Predictions of a model fitted to DFT for materials that may not exist

Calculations on the neutral S vacancy in Ag3 S8 Ta2 Tl3 (C2, monoclinic) (S-rich) with ML-r2SCAN yield a formation enthalpy of 2.51 eV.